Machine-learning estimates, not calculations

CsCl-type NdCd (111)/cubic BaO (100) / ML-estimated r2SCAN+rVV10 (remark: this method failed a lab check: work of separation) / work of separation: 1.04 J/m²